Machine-learning estimates, not calculations

Si, Mg<sub>Si</sub>-Li<sub>i</sub> associate by ML-HSE06 -> E<sub>b</sub> (isolated defects minus complex) for (Mg<sub>Si</sub>–Li<sub>i</sub>) (q = -1) from Mg<sub>Si</sub> (q = -2) + Li<sub>i</sub> (q = +1) 1.14 eV
C (space group Fd-3m), Te on C's site next to Zn on C's site by ML-HSE06 -> E<sub>b</sub> (isolated defects minus complex) for (Te<sub>C</sub>–Zn<sub>C</sub>) (q = 0) from Te<sub>C</sub> (q = +2) + Zn<sub>C</sub> (q = -2) 4.72 eV
MgO, Ti<sub>Mg</sub>-Zr<sub>Mg</sub> associate by ML-HSE06 -> E<sub>b</sub> (isolated defects minus complex) for neutral defects 0.49 eV
rutile GeO<sub>2</sub> (space group P4<sub>2</sub>/mnm), pair made of Co in an interstitial position and vanadium in an interstitial position by ML-estimated HSE06 -> E<sub>b</sub> (isolated defects minus complex) for n-type limit, E<sub>F</sub> = E<sub>c</sub> 1.2 eV
monoclinic HfO<sub>2</sub>, Be<sub>Hf</sub>-Co<sub>i</sub> associate by estimated HSE06 -> E<sub>b</sub> (isolated defects minus complex) for (Be<sub>Hf</sub>–Co<sub>i</sub>) (q = -1) from Be<sub>Hf</sub> (q = -2) + Co<sub>i</sub> (q = +1) 1.76 eV
baddeleyite (ZrO<sub>2</sub>), Al<sub>Zr</sub>-In<sub>Zr</sub> associate by ML-estimated HSE06 -> E<sub>b</sub> (isolated defects minus complex) for (Al<sub>Zr</sub>–In<sub>Zr</sub>) (q = +1) from Al<sub>Zr</sub> (q = +1) + In<sub>Zr</sub> (q = 0) 1.46 eV
bixbyite In<sub>2</sub>O<sub>3</sub>, Ge<sub>In</sub>-Y<sub>In</sub> associate by surrogate HSE06 -> E<sub>b</sub> (isolated defects minus complex) for (Ge<sub>In</sub>–Y<sub>In</sub>) (q = +1) from Ge<sub>In</sub> (q = +1) + Y<sub>In</sub> (q = 0) 0.08 eV
hexagonal BN, N<sub>B</sub>-F<sub>i</sub> associate by ML-predicted HSE06 -> E<sub>b</sub> (isolated defects minus complex) for (N<sub>B</sub>–F<sub>i</sub>) (q = -1) from N<sub>B</sub> (q = 0) + F<sub>i</sub> (q = -1) 1.05 eV
alpha-Al2O3 (space group R-3c), Fe on Al's site next to interstitial Cu by ML-estimated HSE06 -> E<sub>b</sub> (isolated defects minus complex) for (Fe<sub>Al</sub>–Cu<sub>i</sub>) (q = -2) from Fe<sub>Al</sub> (q = -1) + Cu<sub>i</sub> (q = -1) 1.18 eV
AlN, Cl<sub>N</sub>-Na<sub>i</sub> associate by ML-HSE06 -> E<sub>b</sub> (isolated defects minus complex) for (Cl<sub>N</sub>–Na<sub>i</sub>) (q = 0) from Cl<sub>N</sub> (q = 0) + Na<sub>i</sub> (q = +1) + e⁻ 0.99 eV
β-Ga<sub>2</sub>O<sub>3</sub>, Sn<sub>Ga</sub>-Y<sub>Ga</sub> associate by ML-predicted HSE06 -> E<sub>b</sub> (isolated defects minus complex) for (Sn<sub>Ga</sub>–Y<sub>Ga</sub>) (q = +1) from Sn<sub>Ga</sub> (q = +1) + Y<sub>Ga</sub> (q = 0) -0.03 eV
wurtzite ZnO (space group P63mc), Sb on Zn's site next to Ta on Zn's site by ML-HSE06 -> E<sub>b</sub> (isolated defects minus complex) for (Sb<sub>Zn</sub>–Ta<sub>Zn</sub>) (q = +2) from Sb<sub>Zn</sub> (q = +1) + Ta<sub>Zn</sub> (q = +1) -0.13 eV
Ge, Cr<sub>i</sub>-Ni<sub>i</sub> associate by ML-predicted HSE06 -> E<sub>b</sub> (isolated defects minus complex) for (Cr<sub>i</sub>–Ni<sub>i</sub>) (q = +2) from Cr<sub>i</sub> (q = +2) + Ni<sub>i</sub> (q = 0) 0.17 eV
alpha-quartz SiO<sub>2</sub>, Br<sub>O</sub>-O<sub>i</sub> associate by surrogate HSE06 -> E<sub>b</sub> (isolated defects minus complex) for (Br<sub>O</sub>–O<sub>i</sub>) (q = 0) from Br<sub>O</sub> (q = +1) + O<sub>i</sub> (q = -1) 2.52 eV
CuAu-type In<sub>0.5</sub>Ga<sub>0.5</sub>As, Cu<sub>In</sub>-Cl<sub>i</sub> associate, an ordered alloy by ML-estimated HSE06 -> E<sub>b</sub> (isolated defects minus complex) for (Cu<sub>In</sub>–Cl<sub>i</sub>) (q = 0) from Cu<sub>In</sub> (q = -1) + Cl<sub>i</sub> (q = +1) 0.96 eV
cassiterite (SnO<sub>2</sub>), Sb<sub>Sn</sub>-Sn<sub>i</sub> associate by ML-estimated HSE06 -> E<sub>b</sub> (isolated defects minus complex) for (Sb<sub>Sn</sub>–Sn<sub>i</sub>) (q = +1) from Sb<sub>Sn</sub> (q = +1) + Sn<sub>i</sub> (q = +2) + 2 e⁻ -0.19 eV
4H-SiC (space group P6<sub>3</sub>mc), Al<sub>Si</sub>-Bi<sub>C</sub> associate by surrogate HSE06 -> E<sub>b</sub> (isolated defects minus complex) for p-type limit, E<sub>F</sub> = E<sub>v</sub> 1.38 eV
GaN, La<sub>Ga</sub>-Mn<sub>Ga</sub> associate by ML-HSE06 -> E<sub>b</sub> (isolated defects minus complex) for neutral defects 0.38 eV